Values estimated by a neural network (not calculations)

* Sc3InO6 (space group Cmc21, no. 36): ML-r2SCAN Frohlich constant for electrons 2.22
* RbKCaH4 (space group I4mm, no. 107): ML-r2SCAN Frohlich constant for electrons 3.01
* NaSn(HAsO4)F (space group Pnma, no. 62): ML-r2SCAN+rVV10 and r2SCAN Frohlich constant for electrons 3.9
* ordered CaLaAl0.5In0.5As3 (space group Pnma, no. 62): ML-r2SCAN+rVV10 and r2SCAN Frohlich constant for electrons 0.72
* Mg6Ti3Ag6Se5O22 (space group P-3m1, no. 164): ML-r2SCAN Frohlich constant for electrons 2.89
* MgSi3P4 (space group I-42m, no. 121): ML-r2SCAN Frohlich constant for electrons 0.201
* PbInBr3 (space group Pnma, no. 62): ML-r2SCAN+rVV10 and r2SCAN Frohlich constant for electrons 3.9
* Ag2TiTeO6 (space group R3, no. 146): ML-r2SCAN Frohlich constant for electrons 1.54
* GaAl2Te3 (space group C2/m): ML-r2SCAN+rVV10 and r2SCAN Frohlich constant for electrons 0.323
* Cs2P3 (space group Fmmm, no. 69): ML-r2SCAN+rVV10 and r2SCAN Frohlich constant for electrons 1.86
* Ba3Ga3N5 (space group C2/c): ML-r2SCAN Frohlich constant for electrons 1.37
* As2OS2 (space group Cmc21, no. 36): ML-r2SCAN+rVV10 and r2SCAN Frohlich constant for electrons 0.97
* Cs4Na2LaTbF12 (space group Fm-3m, no. 225): ML-r2SCAN+rVV10 and r2SCAN Frohlich constant for electrons 8.3
* Ba2SrMg3Ag6Se6F6 (space group P1, no. 1): ML-r2SCAN Frohlich constant for electrons 1.93
* CaSb2F12 (space group C2, no. 5): ML-r2SCAN+rVV10 and r2SCAN Frohlich constant for electrons 4.6
* Na2Ba(SO4)2 (space group C2/c): ML-r2SCAN Frohlich constant for electrons 4.2
* Zn8Cd14HgSe22S (space group P-1, no. 2): ML-r2SCAN+rVV10 and r2SCAN Frohlich constant for electrons 0.44
* ordered Mg0.5Cd0.5Te0.5S0.5 (space group R3m, no. 160): ML-r2SCAN+rVV10 and r2SCAN Frohlich constant for electrons 0.57
* Sr3As2 (space group P-3m1): ML-r2SCAN+rVV10 and r2SCAN Frohlich constant for electrons 1.39
* BaSrAg2Se2F2 (space group P4mm): ML-r2SCAN Frohlich constant for electrons 1.73
* KCaAlF6 (space group P321, no. 150): ML-r2SCAN Frohlich constant for electrons 4.9
* β-NaCaAlF6: ML-r2SCAN Frohlich constant for electrons 4.4
* SrAg2O2 (space group P-3m1, no. 164): ML-r2SCAN+rVV10 and r2SCAN Frohlich constant for electrons 1.30
* K2Y4CoCuO8 (space group P-1, no. 2): ML-r2SCAN Frohlich constant for electrons 4.7
* K3Ag3Se2F2 (space group R3, no. 146): ML-r2SCAN Frohlich constant for electrons 1.97
* ordered Ba0.5Sr1.5Si (space group Pmc21, no. 26): ML-r2SCAN Frohlich constant for electrons 0.50
* Lu3BiO4Se3 (space group Amm2, no. 38): ML-r2SCAN Frohlich constant for electrons 1.56
* YInGa3Cu3O9 (space group Cm, no. 8): ML-r2SCAN Frohlich constant for electrons 1.31
* Ba3MgW3S4O9 (space group P-1): ML-r2SCAN Frohlich constant for electrons 5.4
* Sr2LuPaO6 (space group P21/c): ML-r2SCAN Frohlich constant for electrons 11.4
* KNaNdSbO5 (space group P4/nmm): ML-r2SCAN Frohlich constant for electrons 2.74
* NdYGa6O12 (space group I-4, no. 82): ML-r2SCAN Frohlich constant for electrons 1.84